Estimated by a model fitted to DFT

According to surrogate r2SCAN+rVV10, Im-3m W(111) on P63/mmc Na3Sb(0001) (remark: this method failed a lab check: work of separation) has a work of separation of 1.26 J/m².

At the surrogate r2SCAN+rVV10 level, the bcc tungsten (111)/fcc platinum (100) interface shows a work of separation of 5.8 J/m².

At the surrogate r2SCAN+rVV10 level, I4/mcm CuAl2(110) on Pm-3m YbPd(110) shows a work of separation of 2.44 J/m².

At the surrogate r2SCAN+rVV10 level, the trigonal platinum disulfide (0001)/rhombohedral Sb2Te2Se (0001) interface shows a work of separation of 0.28 J/m².

At the surrogate r2SCAN+rVV10 level, Fm-3m Cs2TeCl6(111) on P21/m PbTi3O7(001) shows a work of separation of 0.53 J/m².

According to surrogate r2SCAN+rVV10, tungsten (110) bonded to tellurium dioxide (101) (remark: this method failed a lab check: a work of adhesion's change between two substrates) has a work of separation of 2.91 J/m².

According to surrogate r2SCAN+rVV10, the cubic scandium antimonide (100)/L12 ThRh3 (111) interface has a work of separation of 2.38 J/m².

At the surrogate r2SCAN+rVV10 level, Cmc21 HfGeTe4(010) on P-3m1 SrZn2P2(0001) shows a work of separation of 0.28 J/m².

At the surrogate r2SCAN+rVV10 level, Fm-3m Ag(111) on I41md NbP(001) shows a work of separation of 2.89 J/m².

According to surrogate r2SCAN+rVV10, the cubic AuZn (110)/cubic gadolinium oxide (110) interface (remark: this method failed a lab check: work of separation) has a work of separation of 1.04 J/m².

At the surrogate r2SCAN+rVV10 level, P-6m2 MoC(11-20) on Pm-3m SrZrO3(100) (remark: this method failed a lab check: work of separation) shows a work of separation of 1.77 J/m².

At the surrogate r2SCAN+rVV10 level, the bcc tantalum (110)/cubic potassium chloride (100) interface (remark: this method failed a lab check: work of separation) shows a work of separation of 0.36 J/m².

At the surrogate r2SCAN+rVV10 level, P4mm PbTiO3(100) on Pnma Nd2S3(101) shows a work of separation of 1.41 J/m².

According to surrogate r2SCAN+rVV10, the cubic tantalum carbide (100)/cubic lead selenide (100) interface (remark: this method failed a lab check: work of separation) has a work of separation of 1.08 J/m².

At the surrogate r2SCAN+rVV10 level, the tetragonal molybdenum disilicide (110)/cementite-type Cr3C (010) interface shows a work of separation of 5.33 J/m².

According to surrogate r2SCAN+rVV10, the hexagonal BaAg5 (10-10)/tetragonal Ba2Nb5O9 (001) interface has a work of separation of 1.15 J/m².

According to surrogate r2SCAN+rVV10, the cubic LiZn (100)/tetragonal Ba2Nb5O9 (001) interface has a work of separation of 1.69 J/m².

According to surrogate r2SCAN+rVV10, the rhombohedral nickel carbide (11-23)/hexagonal Nb3Te4 (10-10) interface has a work of separation of 1.95 J/m².

At the surrogate r2SCAN+rVV10 level, Fm-3m Fe3Al(100) on Fm-3m Ni(110) shows a work of separation of 4.63 J/m².

According to surrogate r2SCAN+rVV10, the cubic TbHg (100)/hexagonal Y5Ge3 (10-10) interface has a work of separation of 2.44 J/m².

At the surrogate r2SCAN+rVV10 level, the cubic cobalt monosilicide (110)/hexagonal rhenium (10-10) interface shows a work of separation of 4.36 J/m².

According to surrogate r2SCAN+rVV10, P63/mmc V2GaC(0001) on P-62m TaN(10-11) has a work of separation of 4.36 J/m².

At the surrogate r2SCAN+rVV10 level, the trigonal aluminum phosphate (0001)/hexagonal gallium(II) sulfide (0001) interface shows a work of separation of 0.26 J/m².

At the surrogate r2SCAN+rVV10 level, the Pu2C3-type yttrium sesquicarbide (100)/cubic niobium monoxide (100) interface shows a work of separation of 2.56 J/m².

According to surrogate r2SCAN+rVV10, the C15 NdMg2 (100)/hexagonal BaAg5 (10-10) interface has a work of separation of 1.85 J/m².

At the surrogate r2SCAN+rVV10 level, I4/mmm HfH2(101) on Pnma BaBr2(001) (remark: this method failed a lab check: work of separation) shows a work of separation of 0.43 J/m².

At the surrogate r2SCAN+rVV10 level, the tetragonal tantalum dioxide (110)/hexagonal scandium monotelluride (10-11) interface shows a work of separation of 1.95 J/m².

At the surrogate r2SCAN+rVV10 level, Fm-3m NiSi2(110) on Pnnm Zr2Se(100) shows a work of separation of 1.69 J/m².

At the surrogate r2SCAN+rVV10 level, palladium (001) bonded to zirconium nitride (110) (remark: this method has passed no lab check, and failed one on pairs that react) shows a work of separation of 4.17 J/m².

At the surrogate r2SCAN+rVV10 level, I4/mmm Pa(110) on P21/m HfSe3(101) (remark: this method failed a lab check: work of separation) shows a work of separation of 2.92 J/m².

At the surrogate r2SCAN+rVV10 level, the orthorhombic niobium monoboride (010)/antiperovskite Ti3InN (100) interface shows a work of separation of 3.96 J/m².

According to surrogate r2SCAN+rVV10, Cu3Au (111) bonded to TiAl-terminated Ti3AlC (111) (remark: this method has passed no lab check, and failed one on pairs that react) has a work of separation of 3.59 J/m².